Machine-learning estimates, not calculations

We ran estimated HSE06 on Nb on Hf's site next to Re on Hf's site in monoclinic HfO2 (P21/c) and found that its reaction energy gain for Nb_Hf(-1) + Re_Hf(0) → Nb_Hf–Re_Hf(-1) is 0.16 eV.
We ran ML-estimated hybrid DFT (HSE06) on vanadium (V, which isn't a vacancy) on Si's site next to interstitial Mn in 4H-SiC (P63mc) and found that its binding energy (positive if they attract) (vanadium_Si(-1) + Mn_i(+1) → vanadium_Si–Mn_i(0)) is 1.69 eV.